Estimates, from a fitted model

For each compound: ML-estimated formation enthalpy [eV/atom]; ML-estimated atomic volume [Å³]; ML-estimated Debye temperature [K]
HfBaF6: -4.14 14.55 269
Al3Mg2HoO8: -3.48 10.05 697
Si5Ru2: -0.41 13.77 581
HfAl0.5Zn2.5: -0.35 16.32 322
PtTl4: -0.12 25.6 113
YRbLi2Cl6 (Fm-3m): -2.39 25.0 232
Ge6Si: -0.03 22.2 387
YNaBr4: -2.05 32.4 149
LiAlH2CO5: -2.07 9.32 549
GaZnCsTe3: -0.77 35.8 149
Ag5AsO4Se: -0.61 16.03 202
BaSO3 (P2_1/m): -2.48 16.10 294
AlBr (P4_2/ncm): -0.87 27.1 209
NaPrP4O12: -2.76 12.99 440
AgScS2O8: -1.96 12.93 375
ErSbO4: -2.70 12.51 421
SrSO3: -2.45 14.30 355
Er2Tc2O7: -2.78 11.90 467
V2Sr5Br2O9: -2.97 17.81 306
Li2Cs5Br7: -2.03 36.3 147
Rb2I2O7: -0.94 18.38 205
Sn0.92Te0.08Br2: -0.83 31.8 127
Ta5Rb3O14: -2.95 14.99 354
AgPrF4: -3.25 14.90 282